Surrogate-model predictions

Formula	Method	Remark	Work of separation [J/m^2]
CuMnAs(001)/Ba2SnO4(001) interface	ML-estimated r²SCAN+rVV10	this method failed a lab check: work of separation	0.91
InSb(110)/GdScO3(100) interface	ML-estimated r²SCAN+rVV10	-	0.57